Surrogate-model predictions

tetragonal NbAs(101)/tetragonal Sn(101) interface by ML-estimated r²SCAN+rVV10 -> separation work 1.74 J m⁻²
orthorhombic NiGe(001)/orthorhombic HfSi<sub>2</sub>(010) interface by ML-estimated r²SCAN+rVV10 -> separation work 3.05 J m⁻²